Estimated by a model fitted to DFT

Crystal, Symmetry, Case, Theory, Remark, Result
α-quartz silica, -, "diffusion of interstitial Bi, charge state +1", ML-predicted DFT-HSE06, -, migration barrier 0.49 eV
4H-SiC, P63mc, Cu on C's site next to N on C's site, ML-DFT-HSE06, -, binding energy of the complex for Cu_C^{3-} + N_C^{+} -> (Cu_C-N_C)^{2-} (positive if bound) 1.62 eV
Cu, Fm-3m, "Cd migration by the vacancy mechanism, fcc, on Cu's site, paired with a vacancy of Cu", ML-estimated DFT-r2SCAN, -, migration barrier 0.85 eV
IGZO (InGaZnO4), No. 10, "defect pair of a W substitutional on Ga and a W substitutional on Ga (W_Ga–W_Ga), an ordered alloy", ML-DFT-HSE06, -, binding energy of the complex for W_Ga^{2+} + W_Ga^{2+} -> (W_Ga-W_Ga)^{4+} (positive if bound) -0.88 eV
monoclinic zirconia, -, "diffusion of interstitial Hf, charge state +3", surrogate DFT-r2SCAN, -, migration barrier 2.35 eV
germanium (Ge), -, defect pair of Te at a substitutional site and Sn at a substitutional site (Te_Ge–Sn_Ge), ML-estimated DFT-HSE06, -, binding energy of the complex for neutral pair from neutral constituents (positive if bound) 0.06 eV
cassiterite (tin dioxide), -, defect pair of a S substitutional on O and a Ga substitutional on Sn (S_O–Ga_Sn), surrogate DFT-HSE06, shallow levels aren't counted, E(-/+) - E_VBM 1.85 eV
bulk 2H-tungsten disulfide, -, "diffusion of interstitial Ge, charge state +2", ML-DFT-r2SCAN, -, migration barrier 1.27 eV